Surrogate-model predictions

compound; theory; remark; work of separation W_sep [J m-2]
P213 RhSi(110) on Pna21 ZnCl2(010); surrogate r2SCAN+rVV10; this method failed a lab check: work of separation; 0.61
hexagonal Nb₂AlC(0001) with a trigonal Sb₂Te(0001) overlayer; surrogate r2SCAN+rVV10; -; 2.23
hexagonal SrIn₂P₂(0001) with a C49 ZrSi₂(001) overlayer; surrogate r2SCAN+rVV10; this method failed a lab check: work of separation; 1.61
tetragonal TiGa₃(101) with a bcc Cr(100) overlayer; surrogate r2SCAN+rVV10; -; 2.95
trigonal NiTe₂(0001) with a tetragonal Mn₂Au(001) overlayer; surrogate r2SCAN+rVV10; -; 1.91
cuprite Cu₂O(110) with a tetragonal CoSn₂(101) overlayer; surrogate r2SCAN+rVV10; this method failed a lab check: work of separation; 1.49
rhombohedral RbErS₂(101̄4) with a monoclinic ZrTe₃(001) overlayer; surrogate r2SCAN+rVV10; this method failed a lab check: work of separation; 0.37
cubic ThN(100) with an α2-Ti₃Al(101̄0) overlayer; surrogate r2SCAN+rVV10; -; 2.57